KNaNdNbO<sub>5</sub> [#12] by ML-r2SCAN meta-GGA → frequency of the highest longitudinal optical (LO) mode at the Γ point 859 cm^-1
strontium calcium gallium oxide (SrCaGaO<sub>5</sub>) [#9] by ML-r2SCAN+rVV10 → estimated min. direct gap 1.12 eV